| Formula | Space group | System | Method | Ionization potential [eV] |
|---|---|---|---|---|
| (11-26) rhombohedral Li4CaP2 surface | R-3m, No. 166 | - | ML-r²SCAN | 3.41 |
| Mg2InPN4 | I-42m | (102) surface | ML-r2SCAN+rVV10 | 4.66 |
| As2Se2S | Pm | (001) surface | ML-r2SCAN+D4 | 5.36 |
| (110) cubic LiMgSb surface | F-43m, No. 216 | - | ML-r2SCAN+rVV10 | 4.61 |
| (010) monoclinic LaBi3O6 surface | P2/c, No. 13 | - | ML-r²SCAN | 5.11 |
| AsSn2I5 | I4/mcm | (001) surface | ML-r2SCAN+rVV10 | 5.77 |
| (11-22) trigonal RaFeTeO6 surface | P312, No. 149 | - | ML-r2SCAN+U+rVV10 | 5.87 |
| (111) triclinic SbTaO4 surface | P-1, No. 2 | - | ML-r²SCAN | 6.59 |
| (100) orthorhombic BaSc2S4 surface | Pnma, No. 62 | - | ML-r²SCAN | 4.50 |
| Sc2(SiO3)2(SiO4) | P21/c | (100) surface | ML-r2SCAN+rVV10 | 7.68 |
| (001) tetragonal BaSrAg2S2F2 surface | P4mm, No. 99 | - | ML-r²SCAN | 4.96 |
| Li3AuO2 | P42/mnm | (101) surface | ML-r²SCAN | 4.21 |
| (110) orthorhombic phosphorus monoxide surface | Cmce, No. 64 | - | ML-r²SCAN | 5.74 |
| Fr2BaTiSe5 | P212121 | (001) surface | ML-r2SCAN+rVV10 | 3.75 |
| (101) monoclinic Tl4Nb2Se11 surface | C2, No. 5 | - | ML-r²SCAN | 5.06 |
| (01-11) trigonal MgBe2V2O8 surface | P-3, No. 147 | - | ML-r²SCAN | 7.92 |
| (0001) rhombohedral ScSbO3 surface | R-3, No. 148 | - | ML-r2SCAN+U | 5.63 |
| (111) cubic Li3GdAs2 surface | Ia-3, No. 206 | - | ML-r2SCAN+rVV10 | 3.56 |
| (102) tetragonal NaZn2GaSe4 surface | I-42m, No. 121 | - | ML-r2SCAN+rVV10 | 5.70 |
| (010) orthorhombic ZrO(NO2)2 surface | Imm2, No. 44 | - | ML-r2SCAN+rVV10 | 7.30 |
| carlfriesite (CaTe3O8) | - | (110) surface | ML-r²SCAN | 6.18 |
| (110) monoclinic barium orthothiosilicate surface | P2_1/c, No. 14 | - | ML-r²SCAN | 4.62 |
| Tl2GeO5 | Pnnm | (101) surface | ML-r²SCAN | 7.06 |
| (02-21) α-NaFeO2-type potassium bismuth disulfide surface | - | - | ML-r²SCAN | 4.67 |